ML-r2SCAN+rVV10 with HSE06 band edges gives NaInSe₂(101̄4) (R3̄m)/ScAlN₂(100) (Pmc2₁) [wurtzite (11-20)] a hole barrier from NaInSe₂ into ScAlN₂ of -0.23 eV.
ML-r2SCAN meta-GGA predicts that Nb₂Pt₃O₇F₇ [I222, orthorhombic] has an unscreened plasma frequency of 1.15 eV.
ML-r2SCAN meta-GGA predicts that the neodymium–antimony anti-site defect pair in NdTh₄Sb₆Ru₂ [P4/mmm, tetragonal] (charge: 0) has an energy required to interchange two atoms on nearby lattice sites of 2.60 eV.
ML-TASK gives Li₁₆HfTi₇N₁₆ [Cmcm, orthorhombic] a predicted band gap of 2.24 eV.